Estimated by a model fitted to DFT

The Cu_Si–V_Si complex carrying total charge +1 in SiC (F-43m) (3C) was studied in ML-r2SCAN, where its migration barrier equals 4.38 eV.